Machine-learning estimates for known or invented materials:

monoclinic Hf₂ScBiSb₈Te₂ in C2/m, no. 12, antimony diffusing interstitially, path: the easiest by ML-r²SCAN on a learned potential's paths -> migration barrier Em 0.46 eV
hexagonal Mg₈Zn₂FeNi₂S₁₃ in P6̄2m, no. 189 by ML-r²SCAN+U+rVV10 and HSE06 -> static dielectric constant ε0 13.6
tetragonal Ba₂CaWO₆ in I4/m, no. 87, oxygen-site vacancy (V_{O}) by ML-DD-RSH-CAM (remark: further charges may be stable) -> (+/0) level relative to the valence band maximum 4.98 eV
film of LaIr₂ on ZnO(0001̄) by ML-r²SCAN with HSE06 band edges (remark: this method failed a lab check) -> n-type Schottky barrier height 0.05 eV
trigonal ordered Ge₀.₅Si₀.₅O₂ in P3₁21, no. 152, Ge–Si antisite pair, charge: 0 by ML-r2SCAN -> site-exchange energy for two neighboring atoms 0.05 eV
cubic CaSc₂S₄ in Fd3̄m, no. 227, sulfur-on-scandium antisite (S_{Sc}) by ML-r²SCAN with HSE06 band edges (remark: further charges may be stable) -> (0/−) level relative to the valence band maximum 1.39 eV
monolayer MoSi2N4 on Ni(111) by ML-r²SCAN+rVV10 with HSE06 band edges (remark: this method failed a lab check) -> n-type Schottky barrier height 0.23 eV
crystalline Mo₃TaN₄ gate on SiO₂ by ML-r2SCAN (remark: a learned potential made the glass; this method failed a lab check) -> effective work function 3.72 eV